Ba₂Pd₇SiS₃ [I4̄m2] by ML-DFT-r2SCAN -> optical reflectivity R at 650 nm 47.0 %
LaCu₂Zn₅ [Immm] by ML-DFT-r2SCAN -> optical reflectivity R at 650 nm 73.7 %
BaThUSb₃ [P2/c] by ML-r²SCAN+rVV10 -> optical reflectivity R at 650 nm 35.9 %
CeMgZr₇Zn₉Ga₇ [P6₃/mmc] by ML-DFT-r2SCAN -> optical reflectivity R at 650 nm 53.3 %
Zr₆Sn₂C [P2₁/c] by ML-DFT-r2SCAN -> optical reflectivity R at 650 nm 49.0 %
Ti4Al2VFe3Pd6 [R-3m] by ML-DFT-r2SCAN -> optical reflectivity R at 650 nm 53.6 %
Ta₄Al₂ON [P3̄m1] by ML-DFT-r2SCAN -> optical reflectivity R at 650 nm 53.5 %
LaRhBi3 [Pbcm] by ML-DFT-r2SCAN -> optical reflectivity R at 650 nm 54.6 %
Ho4RhAu2 [Im-3m] by ML-DFT-r2SCAN -> optical reflectivity R at 650 nm 57.7 %
Sm₂GaB₅C₄ [P2₁/m] by ML-DFT-r2SCAN -> optical reflectivity R at 650 nm 39.1 %
LuCuAl₄ [Cmcm] by ML-DFT-r2SCAN -> optical reflectivity R at 650 nm 62.5 %
BiOs₇O₁₅ [P4₂/mnm] by ML-DFT-r2SCAN -> optical reflectivity R at 650 nm 42.7 %